Surrogate-model predictions

{"compound": "anatase TiO2", "system": "C_Ti substitutional defect directly beside Cl substituting for O", "method": "surrogate HSE06", "energy gain upon C_Ti(0) + Cl_O(+7) → C_Ti–Cl_O(+7) [eV]": 2.24}
{"compound": "InP", "space_group": "F-43m", "system": "hydrogen migration by the interstitial mechanism, zinc-blende, charge -1", "method": "estimated HSE06", "rate-limiting migration barrier [eV]": 1.12}
{"compound": "bixbyite In2O3", "system": "B on In's site next to Cl on O's site", "method": "ML-estimated HSE06", "defect-pair binding energy for B_In(0) + Cl_O(+1) → B_In–Cl_O(+1) [eV]": 0.91}
{"compound": "bulk hexagonal BN", "system": "Li_i defect directly beside an extra Cl atom between lattice sites", "method": "ML-estimated HSE06", "binding energy (positive if they attract) (Cl_i(0) + Li_i(+1) → Cl_i–Li_i(+1)) [eV]": 0.77}
{"compound": "wurtzite AlN", "system": "Ga on Al's site next to interstitial Na", "method": "ML-HSE06", "binding energy evaluated at mid-gap [eV]": 0.09}
{"compound": "4H-SiC", "system": "Fe_i defect immediately neighbouring Cl occupying one C site", "method": "estimated HSE06", "binding energy (positive if they attract) (between neutral defects) [eV]": 1.04}
{"compound": "monoclinic HfO2", "space_group": "P21/c", "system": "I in place of one O atom paired with interstitial Na", "method": "ML-predicted HSE06", "stabilization energy of the pair in I_O(-1) + Na_i(-1) → I_O–Na_i(-2) [eV]": 0.54}
{"compound": "LiTaO3", "space_group": "R3c", "system": "Zr migration by the interstitial mechanism, rhombohedral, charge +4", "method": "surrogate r2SCAN", "activation energy for migration [eV]": 3.51}
{"compound": "HfSiO4", "system": "Co(i) carrying total charge +2, zircon-type", "method": "surrogate r2SCAN", "migration enthalpy [eV]": 0.6}
{"compound": "monoclinic Ga2O3", "system": "nearest-neighbor pair of zinc replacing a gallium atom and a Mo_Ga substitution", "method": "estimated HSE06", "binding energy associated with Mo_Ga(0) + Zn_Ga(-1) → Mo_Ga–Zn_Ga(-1) [eV]": 0.05}
{"compound": "zinc-blende GaAs", "space_group": "F-43m", "system": "F-on-As substitution paired with a single C atom replacing As at nearest-neighbour distance", "method": "ML-HSE06", "remark": "shallow levels aren't counted", "+1/0 charge-state transition energy above the VBM [eV]": 0.96}
{"compound": "monoclinic ZrO2", "system": "F interstitial beside substitutional As on the Zr sublattice", "method": "ML-predicted HSE06", "remark": "shallow levels aren't counted", "0/-2 thermodynamic level (from VBM) [eV]": 3.35}